Estimated by a model fitted to DFT

compound, theory, remark, interfacial work of separation [J m⁻²]
CaCd2P2(0001) [P-3m1] on an AlSb(111)A [F-43m] substrate, ML-predicted r²SCAN+rVV10, -, 1.1
BaTiO3(110) [P4mm] on a Cu2ZnGeSe4(101) [I-42m] substrate, ML-predicted r²SCAN+rVV10, -, 0.7
ThO2(110)–RuAl(110) interface, ML-predicted r²SCAN+rVV10, this method failed a lab check: a work of adhesion's change between two substrates, 1.3
TiH2(112) [I4/mmm] on a NaI(100) [Fm-3m] substrate, ML-predicted r²SCAN+rVV10, this method failed a lab check: work of separation, 0.5
HfRu(110) [Pm-3m] on a NdTe(100) [Fm-3m] substrate, ML-predicted r²SCAN+rVV10, -, 2
Mg(10-10) [P63/mmc] on a Mo2C(010) [Pbcn] substrate, ML-predicted r²SCAN+rVV10, -, 3.1